# Predictions of a model fitted to DFT for materials that may not exist (not first-principles results)

Calculations on In2CuAgAs8Se12 (space group I-4) with ML-hybrid DFT (HSE06) yield a predicted energy gap of 1.4 eV.
With ML-hybrid DFT (HSE06), we obtain for non-crystalline Si28.2Y4.8La1.4O65.6 (remark: a learned potential made the glass) a predicted bandgap energy with band tails included of 6.0 eV.
With ML-r²SCAN+rVV10 with HSE06 band edges, we obtain for the Re (0001)/Nb2O5 (100) (B-type pentoxide type) interface an electron Schottky barrier of 0.7 eV.
Calculations on non-crystalline Al–Si–B–O–N (15.9 at.% Al, 14.8 at.% Si, 8.2 at.% B, 52 at.% O and 9.2 at.% N) with ML-DFT (r2SCAN) (remark: a learned potential made the glass) yield a dielectric constant κ (static) of 5.9.